Crystal, Method, Remark, Young's modulus (Y) [GPa]
a-Ca43Si38Pd13Ti6, ML-r²SCAN, a learned potential made the glass; the modulus is about 15% above a fully relaxed glass's, 51.9
melt-quenched amorphous C63K37 (2.167 g/cm3), ML-r²SCAN+rVV10, a learned potential made the glass, 50.1
melt-quenched amorphous Mg0.65B0.21Al0.14O0.17N0.67, ML-r²SCAN+rVV10, a learned potential made the glass, 129
melt-quenched amorphous SiO2-P2O5-MgO (molar ratio 81.1:14.3:4.6), ML-r²SCAN+rVV10, a learned potential made the glass, 61
amorphous Si86Fe14 oxide, ML-r²SCAN+rVV10, a learned potential made the glass, 66
melt-quenched amorphous As34Te32Zr30Sn4, ML-r²SCAN+rVV10, a learned potential made the glass, 41.6
melt-quenched amorphous Na2O-HfO2-SiO2 (molar ratio 34.2:47:18.8), ML-r²SCAN+rVV10, a learned potential made the glass, 71
a-Fe77La12B11, ML-r²SCAN, a learned potential made the glass; the modulus is about 15% above a fully relaxed glass's, 96